ML-r²SCAN predicts that Ba4SnP (#123) has a plasma frequency of 1.93 eV.
ML-r²SCAN gives BaLaIn2Ga7C (#63) a shear modulus of 32.2 GPa.
ML-HSE06 gives NaLiB2Cl8 (#148) an estimated band gap of 7.36 eV.
ML-r²SCAN+rVV10 predicts that monolayer arsenene on Ru(11-20) has a unrelaxed work of separation of 4.71 J/m².
ML-r²SCAN predicts that LuMnSiO5 (#15) has a bulk modulus of 149 GPa.
ML-r²SCAN gives SnCu5 (Cm) an estimated band gap of 0.00 eV.
ML-r²SCAN gives Ba3Zn2O5 (#64) a bulk modulus of 84 GPa.
ML-HSE06 + spin-orbit coupling gives the CdO/Mg0.3125Cd0.25Zn0.4375O heterojunction, (0001) orientation, at the in-plane lattice constant of ZnO (remark: this method failed a lab check) a hole barrier from the first layer into the second of 0.53 eV.
ML-r²SCAN+rVV10 gives AlSb2S4Br (#12) an electron effective mass of 0.45 m_e.
ML-r²SCAN gives amorphous Ge44Ni29Ta27 oxide (remark: a learned potential made the glass) a static dielectric constant of 10.7.
ML-r²SCAN gives the (001) surface of ZrSnO4 (#113) an ionization potential of 7.00 eV.
ML-r²SCAN+rVV10 with HSE06 band edges gives the Hf-terminated SrHfO3(010)–Ti(0001) interface an electron barrier of 1.45 eV.
ML-r²SCAN+U gives InGeNbO6 (#102) (absolute temperature 300 K) an isotopically pure lattice thermal conductivity of 10.8 W/(m K).
ML-r²SCAN+rVV10 with HSE06 band edges predicts that the cubic NaCl(100)/cubic GeTe(110) interface, coincidence cell 2 has a valence offset (film less substrate) of -3.17 eV.
ML-r²SCAN+rVV10 gives the (150) surface of Ca2Cd2TeSe3 (#5) (from the bulk band edges) an ionization potential of 5.83 eV.
ML-HSE06 + spin-orbit coupling gives the In0.8125Ga0.1875As/Zn0.1875Cd0.8125Se0.375Te0.625 heterojunction, (001) orientation, at the in-plane lattice constant of GaSb (remark: this method failed a lab check) a hole barrier from the first layer into the second of 0.21 eV.
ML-r²SCAN gives ErInO3 (#62) (remark: without LO-TO splitting) a highest zone-center phonon of 639 cm-1.
ML-r²SCAN gives Ca3Au2O4 (#12) (remark: without LO-TO splitting) a highest zone-center phonon of 624 cm-1.
ML-r²SCAN gives Ir16SnGe15 (#8) a bulk modulus of 179 GPa.
ML-r²SCAN, from the Fermi surface gives LiAgAl6 (#225) a mean plasma frequency of 8.26 eV.
ML-r²SCAN+rVV10 gives R-3 MnTiO3(01-12) on Pnma LaInO3(001) (remark: this method failed a lab check) a work of separation of 1.97 J/m².
ML-HSE06 gives LiMg3Zn7BN8 (#156) a formation energy of -0.33 eV/atom.
ML-r²SCAN+rVV10 predicts that the (101) surface of Al2Tl2Cd2HgTe7 (I-4) has an ionization potential of 5.18 eV.
ML-r²SCAN with HSE06's shift gives a-Si0.62B0.31Zr0.07O1.845 (remark: a learned potential made the glass; this method failed a lab check) an estimated Tauc gap of 6.41 eV.
an ML model of a dielectric-dependent hybrid + spin-orbit coupling gives NaTa0.25Sb0.75O3/PbHfO3 on LSAT(001) (remark: this method failed a lab check) a hole barrier from the first layer into the second of -1.72 eV.
ML-HSE06 gives the (101) surface of PbSi17O36 (#82) (from the bulk band edges) an ionization potential of 9.47 eV.
ML-LDA predicts that the (103) surface of CaFeGe (#129) has a work function of 3.71 eV.
ML-r²SCAN gives RbBa2AgBr6F6 (P1) (remark: without LO-TO splitting) a highest zone-center phonon of 390 cm-1.
ML-r²SCAN gives Au6ZnSn (#44) a resistivity at 300 K of 16.6 μΩ cm.
ML-r²SCAN+U gives Rb2Mn3Ta2O8(CO3) (#176) (remark: without LO-TO splitting) a highest zone-center phonon of 1468 cm-1.
ML-r²SCAN with hybrid band edges predicts that amorphous Si0.9Ga0.1O1.67N0.19 on monolayer WS2 (remark: a learned potential made the glass; this method failed a lab check) has an electron barrier of 2.26 eV.
ML-r²SCAN predicts that Na2Mg22N7F25 (#123) has a formation energy of -2.93 eV/atom.